Formula; Space group; System; Method; Remark; Result
Ge1 K2 O4 Sr1; I-42m; -; ML-r²SCAN; -; elastic modulus 54 GPa
Al4 Ga3 I16 Rb1; P1; -; ML-r²SCAN; -; elastic modulus 9.8 GPa
Gd4 Ir5 Sn1; P4/mmm; -; ML-r²SCAN; -; stiffness coefficient c13 121 GPa
R3m Sb2TeSe2(0001) on P63mc PbI2(0001) [4H polytype], fit 2; -; -; ML-r2SCAN+rVV10 with HSE06 band edges; -; conduction band offset ΔEc (positive if lower in PbI2) -0.20 eV
Cu3Tl2Sn; P6/mmm; -; ML-r²SCAN; -; volume-specific absorption cross-section σ_abs/V of a small sphere in H₂O (400–700 nm) 14.1 μm²/μm³
Bi4 Ga2 S9; P-3c1; at 300 K; ML-r2SCAN+rVV10; -; phonon thermal conductivity 0.99 W m⁻¹ K⁻¹
Cs2Te (caesium telluride); Fm-3m; at 300 K; ML-r2SCAN+rVV10; -; 4ph percentage of the scattering rate of heat-carrying modes 18.4
non-crystalline C55Si45 (mass density 2.411 g cm⁻³); -; -; ML-r2SCAN+rVV10; "a learned potential made the glass; the potential biases the coordination"; mean number of nearest neighbours 3.7